crystal & symmetry & functional & effective mass of electrons [m_0] \\
\hline
C$_9$H$_{16}$O$_5$Si$_2$ & C2/c & ML-r²SCAN+rVV10 & 3 \\
Ba$_4$(CN$_2$)N$_2$ & Pnma & ML-r²SCAN, without spin-orbit coupling, over all directions & 0.9 \\
Au(BF$_4$)$_3$ & P2$_1$3 & ML-DFT-r2SCAN & 27 \\
LiGa$_2$AlTe$_3$ & P2/c & ML-r²SCAN+rVV10 & 0.4 \\
Mn$_2$MoO$_3$(TeO$_3$) & Pbcm & ML-DFT-r2SCAN & 3 \\
Ag3PoF7 & P42/nmc & ML-DFT-r2SCAN & 1.3 \\
C$_{16}$H$_{14}$F$_2$NiO$_5$ & P$\bar{1}$ & ML-r²SCAN+rVV10 & 9 \\
C$_{12}$K$_{11}$NO$_3$ & P$\bar{1}$ & ML-r²SCAN+rVV10 & 2.2 \\
LiSrSbS3 & P21/c & ML-DFT-r2SCAN & 0.6 \\
(H$_3$O)(HF)$_3$F & P$\bar{1}$ & ML-r²SCAN+rVV10 & 0.6 \\
Al$_6$PNO$_6$ & Cm & ML-DFT-r2SCAN & 0.4 \\
K$_2$CuIrO$_4$ & P$\bar{4}$n2 & ML-DFT-r2SCAN & 7 \\
Ga$_6$Al$_4$O$_{15}$ & C2/m & ML-DFT-r2SCAN & 0.3 \\
Sr$_3$Sb$_6$Si$_4$O$_{26}$ & P$\bar{6}$2m & ML-DFT-r2SCAN & 0.5 \\
GeZr$_2$O$_6$ & R3 & ML-DFT-r2SCAN & 2.5 \\
C$_{13}$H$_{12}$FNO & P$\bar{1}$ & ML-r²SCAN+rVV10 & 6 \\
CaMg$_2$P$_2$ & P$\bar{3}$m1 & ML-DFT-r2SCAN & 0.4 \\
Zn2YSbO6 & P21/m & ML-r²SCAN+U & 0.3 \\
SrZrGa6O12 & No. 5 & ML-DFT-r2SCAN & 0.4 \\
Rb$_3$Sr$_2$Br$_3$Cl$_4$ & Immm & ML-r²SCAN+rVV10 & 0.4 \\
Cd$_4$GeTe$_2$PI$_4$ & P222 & ML-r²SCAN+rVV10 & 0.9 \\
SrCa$_2$PbSe$_3$S & P4/mmm & ML-DFT-r2SCAN & 0.20 \\
ZnAlSbTe & R3m & ML-r²SCAN+rVV10 & 0.19 \\
Hg$_3$TeS$_2$F$_6$ & P$\bar{3}$m1 & ML-r²SCAN+rVV10 & 0.6 \\